Pu<sub>3</sub>KCs<sub>4</sub>O<sub>12</sub> (I4/m) was studied in ML-r2SCAN, where its bulk modulus equals 60 GPa.

AuSbS<sub>2</sub> (P3<sub>1</sub>21) (T = 300 K) was studied in ML-r2SCAN+rVV10, where its isotopically pure lattice thermal conductivity equals 0.95 W/(m K).

Within ML-r2SCAN, Hf<sub>2</sub>O<sub>9</sub>Sb<sub>2</sub> (Cc) is found to have a static dielectric constant of 16.1.

Within ML-r2SCAN, Li<sub>6</sub>Sr<sub>3</sub>SbClO<sub>12</sub> (C2/c) is found to have an electronic permittivity of 3.11.

Within ML-r2SCAN, Pt<sub>2</sub>Nd<sub>2</sub>Ca (R-3) (remark: 4f levels left out) is found to have an estimated band gap of 0.00 eV.

Within ML-r2SCAN, Sr3(BO3)P (P63/mmc) is found to have a mean lattice thermal conductivity with one isotope of each element at 300 K by the Boltzmann equation in r2SCAN of 3.09 W/(m K).

amorphous Sb34Se66 was studied in ML-HSE06 (remark: a learned potential made the glass), where its estimated gap without tail states equals 1.50 eV.

Within ML-r2SCAN+rVV10, amorphous Ge35Sb8S39Te18 (remark: a learned potential made the glass) is found to have a Young's modulus of 24.3 GPa.

Within ML-r2SCAN, a neutral Zr vacancy in ZrRuIn5 (P4/mmm) (Zr-rich) is found to have a formation energy of 1.16 eV.

Within ML-r2SCAN, Ti<sub>13</sub>Pu (Fm-3c) is found to have an estimated band gap of 0.00 eV.

Os<sub>2</sub>Mn<sub>3</sub>Si<sub>3</sub> (P6<sub>3</sub>/mcm) was studied in ML-r2SCAN, where its plasma frequency equals 2.32 eV.

Be<sub>2</sub>AgBTe<sub>4</sub> (I-42m) was studied in ML-r2SCAN, where its electron effective mass equals 0.41 m_e.

amorphous Sn74Al20Zn6 oxide was studied in ML-r2SCAN (remark: a learned potential made the glass), where its static dielectric constant equals 13.7.

Within ML-r2SCAN+D3, amorphous GaAsTe (atomic ratio Ga:As:Te = 5:19:76) (remark: a learned potential made the glass) is found to have an estimated gap without tail states of 0.91 eV.

Within ML-r2SCAN+rVV10, Sn<sub>4</sub>La<sub>5</sub>Sr<sub>6</sub>Te<sub>15</sub> (P-3m1) is found to have an estimated band gap of 0.00 eV.

Within ML-r2SCAN, CoTaB glass (atomic ratio Co:Ta:B = 82:5:13) (remark: a learned potential made the glass) is found to have a formation energy of 0.05 eV/atom.

A neutral missing Cu atom in UCuO<sub>3</sub>Cl (Pc) (copper-rich environment) was studied in ML-r2SCAN+rVV10, where its formation energy equals 0.38 eV.

Within ML-r2SCAN+rVV10, the (11-1) surface of Ce2TaS6 (P21/c) is found to have an ionization potential of 5.45 eV.

amorphous TaO<sub>1.82</sub>N<sub>0.45</sub>/Ga<sub>2</sub>AsP was studied in ML-r2SCAN with hybrid band edges (remark: a learned potential made the glass; this method failed a lab check), where its electron barrier equals 0.43 eV.

Within ML-r2SCAN on a learned potential's paths, Ba migration by the vacancy mechanism in BaBi2O6 (P-31m) (charge: 2, path: the easiest) is found to have a migration barrier of 2.21 eV.

Within ML-r2SCAN+rVV10, a neutral missing S atom in V<sub>3</sub>Ti<sub>6</sub>TlS<sub>18</sub> (C2/m) (sulfur-rich environment) is found to have a formation energy of 1.24 eV.

the interface of In<sub>x</sub>Al<sub>1−x</sub>As (x = 0.5) with Zn<sub>0.5625</sub>Cd<sub>0.4375</sub>S<sub>0.3125</sub>Se<sub>0.6875</sub> on a (001) InP substrate was studied in ML-HSE06+SOC (remark: this method failed a lab check), where its hole barrier from the first layer into the second equals 0.68 eV.

amorphous Si<sub>28.1</sub>Ta<sub>5.4</sub>O<sub>60.6</sub>N<sub>6</sub> was studied in ML-r2SCAN (remark: a learned potential made the glass), where its estimated gap with tail states equals 3.04 eV.

CaTe(100)/Rb<sub>2</sub>PtS<sub>2</sub>(011) was studied in ML-r2SCAN+rVV10 with HSE06 band edges, where its valence offset (film less substrate) equals 0.03 eV.

Within ML-r2SCAN, Sc<sub>3</sub>C (R-3m) is found to have a resistivity at 300 K of 64 μΩ cm.

Within ML-r2SCAN+rVV10 on a learned potential's paths, V<sub>Ba</sub> migration in Pt<sub>5</sub>RhBa<sub>12</sub> (C2/m) (path: the easiest) is found to have a migration barrier of 0.82 eV.

Within ML-r2SCAN, the (105) surface plane of AlZn<sub>2</sub>Ag<sub>3</sub> (P4/mmm) is found to have a work function of 4.57 eV.

Within ML-HSE06, amorphous Al<sub>28.6</sub>Si<sub>6</sub>Ta<sub>3</sub>O<sub>62.4</sub> (remark: a learned potential made the glass) is found to have an estimated gap with tail states of 5.30 eV.

amorphous SiO2/HfO2 with an oxide layer of 75% Zr and 25% Ac was studied in ML-r2SCAN (remark: a learned potential made the glass; this method failed a lab check; the HfO2 is largely crystalline), where its threshold shift equals -0.268 V.

CsB<sub>3</sub>O<sub>5</sub>F<sub>2</sub>H<sub>2</sub> (C2/c) was studied in ML-HSE06, where its estimated band gap equals 8.04 eV.

The (221) surface of GaAl2P3 (Cmc21) was studied in ML-r2SCAN, where its ionization potential equals 5.86 eV.

amorphous Sb38Ge9Se40S13 was studied in ML-r2SCAN+D3 (remark: a learned potential made the glass), where its formation energy equals -0.15 eV/atom.